A fitted model's guesses for known or invented materials (not calculations).

[ML-DFT (r2SCAN)] Ni6O8Ti [Fm-3m], calculated at 300 K: lattice thermal diffusivity (D_lat) = 4.4 mm²/s